## SrTiO<sub>3</sub>/CaHf<sub>0.25</sub>Sn<sub>0.75</sub>O<sub>3</sub> heterojunction on a (001) KSbO<sub>3</sub> substrate
an ML model of a dielectric-dependent hybrid with spin–orbit coupling results
remark: this method failed a lab check
conduction-band offset (CaHf<sub>0.25</sub>Sn<sub>0.75</sub>O<sub>3</sub> minus SrTiO<sub>3</sub>): 1.21 eV

## BiSc<sub>0.5</sub>In<sub>0.5</sub>O<sub>3</sub>/BiAlO<sub>3</sub> heterojunction on a (001) CaTiO<sub>3</sub> substrate
an ML model of a dielectric-dependent hybrid with spin–orbit coupling results
remark: this method failed a lab check
conduction-band offset (BiAlO<sub>3</sub> minus BiSc<sub>0.5</sub>In<sub>0.5</sub>O<sub>3</sub>): -0.97 eV

## AgTa0.75Nb0.25O3/KTaO3 on SmScO3(001)
an ML model of a dielectric-dependent hybrid with spin–orbit coupling results
remark: this method failed a lab check
conduction-band offset (KTaO<sub>3</sub> minus AgTa<sub>0.75</sub>Nb<sub>0.25</sub>O<sub>3</sub>): 0.15 eV

## BaHf<sub>0.75</sub>Ti<sub>0.25</sub>O<sub>3</sub>/SrZr<sub>0.75</sub>Hf<sub>0.25</sub>O<sub>3</sub> heterojunction on a (001) PrScO<sub>3</sub> substrate
an ML model of a dielectric-dependent hybrid with spin–orbit coupling results
remark: this method failed a lab check
conduction-band offset (SrZr<sub>0.75</sub>Hf<sub>0.25</sub>O<sub>3</sub> minus BaHf<sub>0.75</sub>Ti<sub>0.25</sub>O<sub>3</sub>): 1.21 eV

## β-Al<sub>0.75</sub>Ga<sub>1.25</sub>O<sub>3</sub>/β-Al<sub>0.75</sub>In<sub>0.25</sub>GaO<sub>3</sub> heterojunction on a (001) β-In<sub>0.25</sub>Ga<sub>1.75</sub>O<sub>3</sub> substrate
an ML model of a dielectric-dependent hybrid with spin–orbit coupling results
remark: this method failed a lab check
conduction-band offset (β-Al<sub>0.75</sub>In<sub>0.25</sub>GaO<sub>3</sub> minus β-Al<sub>0.75</sub>Ga<sub>1.25</sub>O<sub>3</sub>): -0.15 eV

## SrZrO3/BaSnO3 on LaScO3(001)
an ML model of a dielectric-dependent hybrid with spin–orbit coupling results
remark: this method failed a lab check
conduction-band offset (BaSnO<sub>3</sub> minus SrZrO<sub>3</sub>): -2.63 eV

## Sr0.5Pb0.5SnO3/LaAl0.5Sc0.5O3 on KTaO3(001)
an ML model of a dielectric-dependent hybrid with spin–orbit coupling results
remark: this method failed a lab check
conduction-band offset (LaAl<sub>0.5</sub>Sc<sub>0.5</sub>O<sub>3</sub> minus Sr<sub>0.5</sub>Pb<sub>0.5</sub>SnO<sub>3</sub>): 2.38 eV

## β-In<sub>0.25</sub>Ga<sub>1.75</sub>O<sub>3</sub>/β-Al<sub>0.75</sub>In<sub>0.5</sub>Ga<sub>0.75</sub>O<sub>3</sub> heterojunction on a (001) β-Al<sub>0.5</sub>Ga<sub>1.5</sub>O<sub>3</sub> substrate
an ML model of a dielectric-dependent hybrid with spin–orbit coupling results
remark: this method failed a lab check
conduction-band offset (β-Al<sub>0.75</sub>In<sub>0.5</sub>Ga<sub>0.75</sub>O<sub>3</sub> minus β-In<sub>0.25</sub>Ga<sub>1.75</sub>O<sub>3</sub>): 0.19 eV